# Surrogate-model predictions for real and hypothetical materials (not first-principles results)

Sc2NiSn2 (space group C2/m), (0 0 1) surface | ML-DFT (r2SCAN) | WF 4.16 eV
RuHf6C4 (space group P-3m1), (0001) surface | ML-DFT (r2SCAN) | WF 4.43 eV
AgS3 (space group R-3m), (02-21) surface | ML-r2SCAN+rVV10 | WF 5.13 eV
Sr12As6N (space group R-3), (10-11) surface | ML-DFT (r2SCAN) | WF 2.61 eV